ML estimates for real and hypothetical materials (not first-principles results)

Q: What does ML-r2SCAN give for ScLiSe2 (No. 19) (at 300 kelvin)?
A: The phonon thermal conductivity of the isotopically pure crystal is 2.3 W/(m·K).